Estimates for ideal, clean interfaces

Crystal & Theory & Work of interfacial separation [J m-2] \\
\hline
film of trigonal CaCd$_{2}$Sb$_{2}$(0001) on rhombohedral TlErS$_{2}$(0001) & surrogate r2SCAN+rVV10 & 0.3 \\